indium-antimony-tellurium-sulfur glass (12 at.% In, 28 at.% Sb, 48 at.% Te and 12 at.% S) by ML-r2SCAN+rVV10 (remark: a learned potential made the glass) -> density 5.6 g/cm³
trigonal Y$_{2}$TeO$_{6}$ (P321) by ML-r²SCAN -> electronic permittivity 3.6
cubic Rb$_{2}$TeCl$_{6}$(110) on an orthorhombic LaInO$_{3}$(100) substrate by ML-r2SCAN+rVV10 (remark: this method failed a lab check) -> work of separation 0.6 J/m²
Sr2Mg2VIn5W8 (Cmcm) by ML-r2SCAN+rVV10 -> predicted band gap 0.0 eV
monoclinic Ca$_{2}$Hf$_{3}$O$_{8}$ (C2/m), $\mathrm{H_{i}}$ by an ML model of the study of a defect (r2SCAN, against HSE06's band edges) (remark: further charges may be stable) -> defect's formation energy in mid-gap, under the growth that favours it 0.6 eV
tetragonal Zr$_{3}$Al$_{2}$ (P4/mbm), (111) slab by ML-r²SCAN -> surface energy 1.9 J/m2
tetragonal Cu$_{2}$CdSiTe$_{4}$(001)/tetragonal Ga$_{2}$AsP(001) [zincblende (100)] stack by ML-r2SCAN+rVV10 with HSE06 band edges -> valence offset (film less substrate) -0.5 eV
crystalline Nb$_{3}$InC$_{4}$/HfSiO$_{4}$, interfacial oxygen 2 nm⁻² by ML-r²SCAN (remark: a learned potential made the glass; this method failed a lab check) -> effective work function 4.3 eV